IrO$_2$(110) contact to single-layer BiOCl; ML-r2SCAN+rVV10 with HSE06 band edges (remark: this method failed a lab check); Schottky barrier to the conduction band 0.33 eV
strontium chromate(VI) (SrCrO$_4$) (space group Pnma), (210) slab, from the bulk band edges; ML-DFT-HSE06; VBM depth below vacuum 8.82 eV
crystalline Nb$_3$TiC$_4$ on top of a-HfO$_2$; ML-DFT-r2SCAN (remark: a learned potential made the glass); work per unit area to separate the interface without relaxation 1.55 J/m²
B$_2$HfTa(001) slab (space group Pmn2$_1$); ML-DFT-r2SCAN; specific surface energy 3.08 J/m²
Nd$_2$O$_2$Se(0001)/trigonal SiO$_2$(01$\bar{1}$1) heterostructure; ML-r2SCAN+rVV10 with HSE06 band edges (remark: 4f levels left out); valence-band offset (Nd$_2$O$_2$Se minus SiO$_2$) 3.24 eV
CuGa$_2$S$_2$SeTe (space group C2); ML-DFT-r2SCAN; predicted E$_g$ 0.00 eV
RbTaW6VO24(NO2) (space group R3); ML-r2SCAN+U; bulk modulus K 61 GPa
InTaO$_4$(010)–Zn(0001) interface; ML-r2SCAN+rVV10 with HSE06 band edges; Schottky barrier to the conduction band 1.69 eV
Hf$_5$NpS$_8$ (space group C2/m); ML-DFT-r2SCAN; formation energy from the elements -1.73 eV per atom
Tb2O2Te (space group I4/mmm); ML-DFT-HSE06 (remark: 4f levels left out); predicted E$_g$ 1.82 eV
DyS$_2$Sr$_3$Ti$_2$ (space group Pnma); ML-DFT-r2SCAN (remark: 4f levels left out); predicted E$_g$ 0.00 eV
a-SiO$_2$/a-HfO$_2$ heterostructure with a ternary oxide interlayer of 75 cation% Li and 25 cation% Be; ML-DFT-r2SCAN (remark: a learned potential made the glass; this method failed a lab check; the HfO2 is largely crystalline); threshold voltage shift -0.677 V
amorphous Zn$_{25.7}$In$_{12.2}$Al$_{7.2}$O$_{54.9}$; ML-r2SCAN+rVV10 (remark: a learned potential made the glass); E$_{form}$ -1.90 eV per atom
two-layer Sr$_2$CuO$_2$Br$_2$ slab; ML-r2SCAN+rVV10 (remark: this method failed a lab check); work of separation W$_{sep}$ 0.297 J/m²
monolayer GaS on Pd(111); ML-r2SCAN+rVV10 with HSE06 band edges (remark: this method failed a lab check); Schottky barrier to the conduction band 1.16 eV
Hf$_2$N$_3$Zr$_2$ (space group Pm); ML-DFT-r2SCAN; bulk modulus K 221 GPa
FeSn3(ZrO4)6 (space group R3); ML-r2SCAN+U; effective mass of electrons 17.0 m_0
amorphous Sc0.5Si0.5O1.5N0.17 on monolayer MoS2; ML-r2SCAN with hybrid band edges (remark: a learned potential made the glass; this method failed a lab check); electron tunneling barrier 2.51 eV
CaFeIn$_5$ (space group P4/mmm); ML-DFT-r2SCAN; ω$_p$ 3.28 eV
Lu$_2$Se$_4$Zn (space group Fd$\bar{3}$m), temperature: 300 K; ML-r2SCAN+rVV10; isotopically pure κ$_{ph}$ 4.9 W/m·K
amorphous SiSe; ML-r2SCAN+D3 (remark: a learned potential made the glass); predicted energy gap excluding band tails 1.87 eV
TaCO4 (space group I41/a); ML-DFT-r2SCAN; r2SCAN-calculated ε$_{inf}$ 4.93
YSc3O6 (space group P21/m), neutral O vacancy, O-rich; ML-DFT-r2SCAN; formation energy 6.37 eV
ReFe2O6 (space group Ibam); ML-r2SCAN+U; effective mass of holes 8.1 m_0